ML-r2SCAN predicts that a neutral N vacancy in Mg4Ti3VN8 (R-3m) (N-rich) has a defect formation energy of 1.31 eV.